Approximate values: calculated results with some random noise added.

For a system consisting of the $\mathrm{Nb_{Zr}}$–$\mathrm{V_{O}}$ complex in monoclinic zirconia (P2$_{1}$/c), the approximate r2SCAN lowest energy found relative to the nearest pair (charge +3, 3.61 Å apart) is 0.1 eV.
Approximate r2SCAN lowest energy found relative to the nearest pair (charge 0, 4.56 Å apart) for the $\mathrm{Al_{Zn}}$–$\mathrm{Na_{Zn}}$ complex in wurtzite zinc oxide (P6$_{3}$mc): 0.17 eV.
Turning to the $\mathrm{F_{O}}$–$\mathrm{Sc_{Hf}}$ complex in m-hafnium oxide, the approximate r2SCAN lowest energy found relative to the nearest pair (charge 0, 4.87 Å apart) amounts to about 0.44 eV.
At the approximate r2SCAN level, the lowest energy found relative to the nearest pair (charge +2, 3.23 Å apart) for the $\mathrm{Mg_{Zn}}$–$\mathrm{V_{O}}$ complex in wurtzite zinc oxide (P6$_{3}$mc) is -0.07 eV.
Based on approximate r2SCAN, the lowest energy found relative to the nearest pair (charge -2, 4.24 Å apart) for the $\mathrm{V_{O}}$–$\mathrm{V_{Ti}}$ complex in anatase titanium dioxide is estimated at about 1.36 eV.
Question: For the $\mathrm{P_{N}}$–$\mathrm{Sn_{Ga}}$ complex in alpha-gallium nitride, what is the lowest energy found relative to the nearest pair (charge +1, 3.73 Å apart) in approximate r2SCAN? Answer: -0.17 eV.
For the $\mathrm{In_{Ga}}$–$\mathrm{Si_{Ga}}$ complex in beta-gallium oxide (C2/m), the lowest energy found relative to the nearest pair (charge +1, 4.47 Å apart) expected from approximate r2SCAN is 0.17 eV.
Evaluating the lowest energy found relative to the nearest pair (charge +3, 3.73 Å apart) for the $\mathrm{Sc_{Ga}}$–$\mathrm{V_{N}}$ complex in wurtzite gallium nitride with approximate r2SCAN gives 0.0 eV.
The approximate r2SCAN functional places the lowest energy found relative to the nearest pair (charge -1, 4.37 Å apart) for the $\mathrm{Ga_{Al}}$–$\mathrm{Zn_{Al}}$ complex in 2H-aluminum nitride at -0.1 eV.
For the $\mathrm{P_{Si}}$–$\mathrm{V_{C}}$ complex in 4H-silicon carbide, the lowest energy found relative to the nearest pair (charge +1, 3.61 Å apart) at the approximate r2SCAN level of theory is 1.0 eV.
The approximate r2SCAN functional places the lowest energy found relative to the nearest pair (charge -3, 4.59 Å apart) for the $\mathrm{C_{O}}$–$\mathrm{Y_{Hf}}$ complex in ferroelectric orthorhombic hafnium oxide at about -0.53 eV.
Here the lowest energy found relative to the nearest pair (charge +2, 3.86 Å apart) for Ga on Al's site next to a vacancy of O in alpha-Al2O3 (R-3c) is given by approximate r2SCAN as about 0.24 eV.
Note that the approximate r2SCAN lowest energy found relative to the nearest pair (charge 0, 4.77 Å apart) for F on O's site next to La on Hf's site in HfZrO4 (Pc, an ordered alloy) is about 0.10 eV.
Checked the approximate r2SCAN lowest energy found relative to the nearest pair (charge +2, 3.23 Å apart) for the $\mathrm{Be_{Ga}}$–$\mathrm{V_{N}}$ complex in alpha-gallium nitride and got about 1.19 eV.
Entry for the $\mathrm{Si_{Sb}}$–$\mathrm{Si_{Sb}}$ complex in zinc-blende gallium antimonide (F$\bar{4}$3m): approximate r2SCAN lowest energy found relative to the nearest pair (charge -2, 6.13 Å apart) = 0.0 eV.
Here the lowest energy found relative to the nearest pair (charge 0, 4.4 Å apart) for the $\mathrm{Al_{Si}}$–$\mathrm{P_{C}}$ complex in 4H-silicon carbide is given by approximate r2SCAN as about 0.0 eV.
Question: For the $\mathrm{Al_{Si}}$–$\mathrm{O_{N}}$ complex in disilicon dinitride oxide (Si$_{2}$N$_{2}$O) (Cmc2$_{1}$), what is the lowest energy found relative to the nearest pair (charge 0, 3.21 Å apart) in approximate r2SCAN? Answer: about 0.9 eV.
The entry for Al on In's site next to N on O's site in bixbyite In2O3 (Ia-3) records the approximate r2SCAN lowest energy found relative to the nearest pair (charge -1, 4.55 Å apart) as about -0.4 eV.
